# Predictions of a model fitted to DFT for materials that may not exist (not calculations)

When La6In5Ge (lanthanum indium germanide) in No. 65 is calculated with ML-r²SCAN, the rigidity modulus is 20.7 GPa. We ran ML-HSE on Ag3SeSi8 in No. 21 and found that its predicted bandgap is 0.05 eV. When the (010) surface of KInTe2O8 in C2/c (from the bulk band edges) is calculated with ML-r²SCAN, the ionization energy is 7.20 eV. We ran ML-r2SCAN+rVV10 on the (100) surface of GeBi4Se8 in F-43m and found that its ionization energy is 5.25 eV. We ran ML-r²SCAN on Li3TiAlGeBr2O12 in R3 and found that its static relative permittivity is 14.9. When Zn(0001) bonded to SrO-terminated cubic perovskite-structured SrTiO3(001) is calculated with ML-r2SCAN+rVV10 with HSE06 band edges, the electron injection barrier is 0.80 eV. When GaAlP2S8 in No. 16 is calculated with ML-r2SCAN and r2SCAN+rVV10, the optical permittivity ε_opt is 3.88. We ran an ML model of the study of a defect (r2SCAN+rVV10, against HSE06's band edges) on interstitial Si in CsMgScSe3 in Cmcm (remark: further charges may be stable) and found that its defect formation energy E_f (E_F at midgap, most favorable chemical potentials) is 2.66 eV. When MgPa2O6 (magnesium protactinium oxide) in No. 164 is calculated with ML-HSE, the predicted bandgap is 4.58 eV. We ran ML-r2SCAN+U and HSE06 on SrMnWO6 in P-1 and found that its static relative permittivity is 14.6. We ran ML-PBEsol+U on MgV2O5 in Cmcm and found that its static relative permittivity is 8.4. When the (302) surface of Ca2Ir3OsPd6 in P-1 is calculated with ML-r²SCAN, the work function is 4.19 eV.